Machine-learning estimates for known or invented materials (not simulated directly):

ML-r²SCAN with HSE06 band edges gives PtCoO2 on 6H-SiC(000-1) (remark: this method failed a lab check) an n-SBH of 1.54 eV.
ML-r²SCAN with HSE06 band edges gives TaNi3 on CdSe(0001) (remark: this method failed a lab check) an n-SBH of -0.32 eV.
ML-r²SCAN with HSE06 band edges gives ReB₂ deposited on ZnO(101̄0) (remark: this method failed a lab check) an n-SBH of -0.24 eV.
ML-r²SCAN with HSE06 band edges predicts that YNi deposited on 3C-SiC(100) (remark: this method failed a lab check) has an n-SBH of 0.49 eV.
ML-r²SCAN with HSE06 band edges gives Cu₂As deposited on AlP(110) (remark: this method failed a lab check) an n-SBH of 0.89 eV.
ML-r²SCAN with HSE06 band edges predicts that MoIr deposited on SiGe(110) (remark: this method failed a lab check) has an n-SBH of 0.72 eV.
ML-r²SCAN with HSE06 band edges gives V₃Pd deposited on GaAs(100) (remark: this method failed a lab check) an n-SBH of 0.69 eV.
ML-r²SCAN with HSE06 band edges predicts that Ti₂Ga deposited on Si(110), with interfacial Zr (remark: this method failed a lab check) has an n-SBH of 0.28 eV.
ML-r²SCAN with HSE06 band edges predicts that NiGa deposited on Si(100), with interfacial Pt (remark: this method failed a lab check) has an n-SBH of 0.62 eV.
ML-r²SCAN with HSE06 band edges gives ScPt₃ deposited on ZnSe(001) (remark: this method failed a lab check) an n-SBH of 0.99 eV.
ML-r²SCAN with HSE06 band edges predicts that Pt₅Ga₃ deposited on diamond(111) (remark: this method failed a lab check) has an n-SBH of 4.36 eV.
ML-r²SCAN with HSE06 band edges predicts that TiPdGe deposited on AlGaAs₂(001) (remark: this method failed a lab check) has an n-SBH of 0.86 eV.
ML-r²SCAN with HSE06 band edges gives Tm on SiGe(001) (remark: this method failed a lab check; 4f levels left out) an n-SBH of 0.20 eV.
ML-r²SCAN with HSE06 band edges predicts that HfRu deposited on ZnO(101̄0) (remark: this method failed a lab check) has an n-SBH of -0.21 eV.
ML-r²SCAN with HSE06 band edges predicts that Nb₃Ge deposited on Ge(111) (remark: this method failed a lab check) has an n-SBH of 0.51 eV.
ML-r²SCAN with HSE06 band edges gives Hf2Au on H-terminated diamond(001) (remark: this method failed a lab check) an n-SBH of 4.82 eV.
ML-r²SCAN with HSE06 band edges predicts that AuPb₂ deposited on Si(100), with interfacial Pd (remark: this method failed a lab check) has an n-SBH of 0.68 eV.
ML-r²SCAN with HSE06 band edges gives V₂AlC deposited on Ge(100) (remark: this method failed a lab check) an n-SBH of 0.52 eV.
ML-r²SCAN with HSE06 band edges predicts that Hf₃Rh₅ deposited on ZnO(0001̄) (remark: this method failed a lab check) has an n-SBH of 0.12 eV.
ML-r²SCAN with HSE06 band edges predicts that CaMg₂ deposited on ZnO(101̄0) (remark: this method failed a lab check) has an n-SBH of -0.17 eV.
ML-r²SCAN with HSE06 band edges gives V₂AlC deposited on Si(111), with interfacial Sn (remark: this method failed a lab check) an n-SBH of 0.39 eV.
ML-r²SCAN with HSE06 band edges gives ZrSi deposited on AlGaN₂(0001̄) (remark: this method failed a lab check) an n-SBH of 1.39 eV.
ML-r²SCAN with HSE06 band edges gives PtSn deposited on AlGaSb₂(001) (remark: this method failed a lab check) an n-SBH of 0.47 eV.
ML-r²SCAN with HSE06 band edges gives YIr2 on Si(001), with segregated H (remark: this method failed a lab check) an n-SBH of 0.47 eV.